Estimates for ideal, clean interfaces

{"compound": "Rh(111) on InTaO4(−111) (wolframite structure)", "method": "ML-r²SCAN+rVV10", "remark": "this method failed a lab check: a work of adhesion's change between two substrates", "work of separation [J/m²]": 1.47}
{"compound": "orthorhombic nickel germanide (101) deposited on tetragonal lanthanum oxytelluride (103)", "method": "ML-r²SCAN+rVV10", "remark": "this method failed a lab check: work of separation", "work of separation [J/m²]": 1.1}
{"compound": "face-centered cubic gold(110) deposited on B2 PrHg(100)", "method": "ML-r²SCAN+rVV10", "work of separation [J/m²]": 3.24}
{"compound": "orthorhombic perovskite SrNbO3(100) deposited on orthorhombic CaAg(001)", "method": "ML-r²SCAN+rVV10", "work of separation [J/m²]": 1.5}
{"compound": "tetragonal copper aluminum diselenide (110) deposited on cubic lead titanate (110)", "method": "ML-r²SCAN+rVV10", "work of separation [J/m²]": 1.63}
{"compound": "cubic germanium(111) deposited on tetragonal strontium molybdate (101)", "method": "ML-r²SCAN+rVV10", "work of separation [J/m²]": 0.56}
{"compound": "chalcopyrite CaGeN2(001) deposited on cubic copper niobium sulfide (100)", "method": "ML-r²SCAN+rVV10", "work of separation [J/m²]": 1.22}
{"compound": "hexagonal vanadium diboride (10-11) deposited on C49 hafnium digermanide (010)", "method": "ML-r²SCAN+rVV10", "work of separation [J/m²]": 3.16}
{"compound": "P-3m1 ZrS2(0001) on Fm-3m KF(100)", "method": "ML-r²SCAN+rVV10", "work of separation [J/m²]": 0.19}
{"compound": "body-centered cubic molybdenum(100) deposited on cubic antiperovskite Na3OCl(110)", "method": "ML-r²SCAN+rVV10", "remark": "this method failed a lab check: work of separation", "work of separation [J/m²]": 1.48}
{"compound": "tetragonal titanium trialuminide (112) deposited on cubic aluminum phosphide (110)", "method": "ML-r²SCAN+rVV10", "remark": "this method failed a lab check: work of separation", "work of separation [J/m²]": 1.66}
{"compound": "tetragonal V3B2(110) deposited on trigonal SrMg2Sb2(0001)", "method": "ML-r²SCAN+rVV10", "remark": "this method failed a lab check: work of separation", "work of separation [J/m²]": 2.13}
{"compound": "CuAu-I-type platinum manganese (110) deposited on tetragonal Cu2HgSiTe4(110)", "method": "ML-r²SCAN+rVV10", "remark": "this method failed a lab check: work of separation", "work of separation [J/m²]": 1.65}
{"compound": "hexagonal ZrNi3(10-10) deposited on rhombohedral RbSmS2(0001)", "method": "ML-r²SCAN+rVV10", "remark": "this method failed a lab check: work of separation", "work of separation [J/m²]": 0.42}
{"compound": "body-centered cubic niobium(110) deposited on cubic HfRu(100)", "method": "ML-r²SCAN+rVV10", "work of separation [J/m²]": 5.18}
{"compound": "L12 TmIn3(110) deposited on spinel silver molybdate (110)", "method": "ML-r²SCAN+rVV10", "remark": "this method failed a lab check: work of separation", "work of separation [J/m²]": 2.37}
{"compound": "Im-3m Na(100) on Pnma SrHfO3(010)", "method": "ML-r²SCAN+rVV10", "remark": "this method failed a lab check: work of separation", "work of separation [J/m²]": 0.96}
{"compound": "tetragonal lead titanate (210) deposited on cubic zinc telluride (100)", "method": "ML-r²SCAN+rVV10", "work of separation [J/m²]": 0.88}
{"compound": "Cmc21 Cs2S3(010) on P-43m Cu3TaS4(100)", "method": "ML-r²SCAN+rVV10", "work of separation [J/m²]": 0.87}
{"compound": "orthorhombic ruthenium diantimonide (110) deposited on orthorhombic disilicon dinitride oxide (010)", "method": "ML-r²SCAN+rVV10", "work of separation [J/m²]": 1.13}
{"compound": "orthorhombic BaAg2(112) deposited on NaCl-type neodymium antimonide (100)", "method": "ML-r²SCAN+rVV10", "work of separation [J/m²]": 0.99}
{"compound": "cubic tetrairon nitride (111) deposited on cubic yttrium dihydride (111)", "method": "ML-r²SCAN+rVV10", "work of separation [J/m²]": 2.05}
{"compound": "trigonal lithium hexafluorozirconate (20-21) deposited on cubic rubidium hexachlorostannate (110)", "method": "ML-r²SCAN+rVV10", "work of separation [J/m²]": 0.31}
{"compound": "hexagonal Nb3S4(10-10) deposited on rhombohedral aluminum fluoride (01-12)", "method": "ML-r²SCAN+rVV10", "remark": "this method failed a lab check: work of separation", "work of separation [J/m²]": 0.65}